Within ML-r2SCAN, lithium cadmium indium sulfide (LiCd2InS4) [#125] is found to have a gap slope with pressure of 44 meV/GPa.